Surrogate-model predictions

With surrogate r2SCAN+rVV10, we obtain for KO(110) on SrSnO3(001) a W_sep of 0.87 J/m2.

With surrogate r2SCAN+rVV10, we obtain for R-3c InF3(10-14) on P21/c ZnAs2(100) a W_sep of 0.93 J/m2.

With surrogate r2SCAN+rVV10, we obtain for I4/mcm Nb5Ge3(101) on P42/mnm TaO2(101) a W_sep of 2.95 J/m2.

With surrogate r2SCAN+rVV10, we obtain for P63/mmc Os(0001) on Fm-3m K2SnCl6(110) (remark: this method failed a lab check: work of separation) a W_sep of 0.52 J/m2.